Machine-learning estimates, not calculations

ML-r2SCAN+rVV10 run on iridium (110)/dirhodium phosphide (110) finished: work of separation = 4.7 J m⁻²
ML-r2SCAN+rVV10 run on K₂HgO₂ (001)/yttrium chromite (001) finished: work of separation = 0.5 J m⁻²
ML-r2SCAN+rVV10 run on CaAg (010)/RbSmS₂ (0001) (remark: this method failed a lab check: work of separation) finished: work of separation = 0.3 J m⁻²
ML-r2SCAN+rVV10 run on Ti₅Te₄ (110)/nickel chloride (0001) (remark: this method failed a lab check: work of separation) finished: work of separation = 0.3 J m⁻²
ML-r2SCAN+rVV10 run on Ti₂InN (101̄0)/tantalum (100) finished: work of separation = 2.4 J m⁻²
ML-r2SCAN+rVV10 run on YCu₅ (0001)/trititanium aluminide (0001) finished: work of separation = 4 J m⁻²
ML-r2SCAN+rVV10 run on body-centered cubic tungsten (100)/rhenium (101̄0) finished: work of separation = 5.8 J m⁻²
ML-r2SCAN+rVV10 run on scandium monoselenide (100)/zirconium nitride (100) finished: work of separation = 0.9 J m⁻²
ML-r2SCAN+rVV10 run on HoRh (111)/MgB₉N (0001) (remark: this method failed a lab check: work of separation) finished: work of separation = 3.2 J m⁻²
ML-r2SCAN+rVV10 run on praseodymium oxytelluride (101)/strontium nitride iodide (0001) finished: work of separation = 0.3 J m⁻²
ML-r2SCAN+rVV10 run on tantalum pentoxide (100)/calcium carbonate (101̄1) finished: work of separation = 1.1 J m⁻²
ML-r2SCAN+rVV10 run on aluminum (111)/praseodymium dihydride (111) finished: work of separation = 1.4 J m⁻²
ML-r2SCAN+rVV10 run on Fd-3m YNi2(111) on Fddd InOF(100) (remark: this method failed a lab check: work of separation) finished: work of separation = 3.4 J m⁻²
ML-r2SCAN+rVV10 run on palladium (100)/palladium monogermanide (111) finished: work of separation = 3.7 J m⁻²
ML-r2SCAN+rVV10 run on iron (110)/indium tantalate (110) (remark: this method failed a lab check: work of separation) finished: work of separation = 1.8 J m⁻²
ML-r2SCAN+rVV10 run on niobium monoxide (100)/vanadium diboride (101̄2) finished: work of separation = 5.3 J m⁻²
ML-r2SCAN+rVV10 run on CoAl(110) on AlF3(10−10) (rhombohedral trifluoride structure) (remark: this method failed a lab check: a work of adhesion's change between two substrates) finished: work of separation = 0.3 J m⁻²
ML-r2SCAN+rVV10 run on P63/mmc NiSb(10-10) on Fd-3m LaPt2(100) finished: work of separation = 2.1 J m⁻²
ML-r2SCAN+rVV10 run on Ti₈C₅ (011̄2)/indium phosphide (100) (remark: this method failed a lab check: work of separation) finished: work of separation = 2.9 J m⁻²
ML-r2SCAN+rVV10 run on rhombohedral lanthanum aluminate (011̄2)/BiGaO₃ (001) finished: work of separation = 1.6 J m⁻²
ML-r2SCAN+rVV10 run on Pt₂Ge (101̄0)/PdGa (100) finished: work of separation = 2.8 J m⁻²
ML-r2SCAN+rVV10 run on Sc₃InN (110)/Co₂MnSi (110) finished: work of separation = 2.6 J m⁻²
ML-r2SCAN+rVV10 run on Pnma Cr3C2(001) on Cmc21 Bi2SiO5(110) (remark: this method failed a lab check: work of separation) finished: work of separation = 2.1 J m⁻²
ML-r2SCAN+rVV10 run on V₈N (100)/LuNiSb (110) (remark: this method failed a lab check: work of separation) finished: work of separation = 3.6 J m⁻²
ML-r2SCAN+rVV10 run on hafnium disilicide (021)/gallium fluoride (011̄2) (remark: this method failed a lab check: work of separation) finished: work of separation = 0.6 J m⁻²
ML-r2SCAN+rVV10 run on MgSe₂ (110)/t-ZrO₂ (100) finished: work of separation = 1 J m⁻²
ML-r2SCAN+rVV10 run on Pt₃Si (101̄)/SmRh (110) finished: work of separation = 3.2 J m⁻²
ML-r2SCAN+rVV10 run on Fd-3m YPt2(110) on P21/c Pt5Se4(001) finished: work of separation = 2 J m⁻²
ML-r2SCAN+rVV10 run on CaTi₂O₄ (001)/Pd₇Se₄ (010) finished: work of separation = 2.3 J m⁻²
ML-r2SCAN+rVV10 run on dimolybdenum boride (101)/trigonal silica (101̄0) (remark: this method failed a lab check: work of separation) finished: work of separation = 2.9 J m⁻²
ML-r2SCAN+rVV10 run on YbPd (110)/barium bromide (100) (remark: this method failed a lab check: work of separation) finished: work of separation = 0.7 J m⁻²
ML-r2SCAN+rVV10 run on titanium aluminide (101) on titanium monosilicide (001) (remark: this method has passed no lab check, and failed one on pairs that react) finished: work of separation = 3 J m⁻²